Estimates for ideal, clean interfaces

ML-estimated r2SCAN+rVV10 run on YPt3(110) with a Ta3Al2C(110) overlayer finished: work of separation = 5.4 J/m²